All results below come from a machine-learned surrogate that estimates what the named method would give; none is a calculation or measurement. Some random noise has been added.

The surrogate HSE06 binding energy E_b for neutral pair from neutral constituents (positive means attraction) for the silicon-zirconium pair (Si_S–Zr_i) in molybdenite (molybdenum disulphide) (P63/mmc) is 2.3 eV.
Evaluating the binding energy Eb for neutral defects (positive means attraction) for a pair made of a substitutional arsenic impurity at the indium site and a substitutional sulfur impurity at the oxygen site in bixbyite In2O3 (Ia-3) with surrogate HSE06 gives -0.2 eV.
In surrogate HSE06, the E_bind (> 0 is attractive) for neutral pair from neutral constituents associated with a nearest-neighbor Y_{Cd}–Cr_{i} pair in cubic cadmium telluride is 0.83 eV.
Result for a vacancy of O next to interstitial Ti in β-Ga2O3 (C2/m), surrogate HSE06 level, binding energy Eb (neutral defects, isolated defects minus complex): about 1.10 eV.
Evaluating the association energy for neutral defects (positive means attraction) for a vacancy of O next to interstitial Mo in alpha-SnO (P4/nmm) with surrogate HSE06 gives about 0.8 eV.
According to surrogate HSE06, the neutral complex binding energy for a defect pair in single-layer MoS<sub>2</sub> with carbon at a site normally held by S next to hydrogen occupying one S site equals about 1.2 eV.
Turning to Nb in an interstitial position next to Si at the Sb position (Nbᵢ–Si_Sb) in zinc-blende GaSb (F-43m), the surrogate HSE06 binding energy of the complex (neutral pair from neutral constituents, positive = bound) amounts to 1.3 eV.
In this work, the binding energy (separated minus paired, all defects neutral) for a pair of adjacent defects in single-layer MoS<sub>2</sub> comprising indium substituting for Mo and phosphorus on the S sublattice at the surrogate HSE06 level is 0.7 eV.
The table lists the surrogate HSE06 pairing energy (neutral defects, positive if bound) for Bi on O's site next to interstitial Co in β-Ga2O3 (C2/m) as 1.76 eV.
Result for the scandium–vacancy complex (ScB–VAs) in cubic boron arsenide (F-43m, #216), surrogate HSE06 level, binding energy (neutral pair from neutral constituents, positive means attraction): 3.9 eV.
For the Hf–Hf complex (Hf(Mg)–Hf(i)) in B1 magnesium oxide, the binding energy of the complex (isolated defects minus complex) for neutral pair from neutral constituents expected from surrogate HSE06 is 2.11 eV.
For a system consisting of Pd_Zr–Zr_i in ordered Hf0.5Zr0.5O2 (Pc, no. 7, compositionally ordered alloy), the surrogate HSE06 binding energy E_b (energy cost of separating the pair) for neutral defects is 8.9 eV.
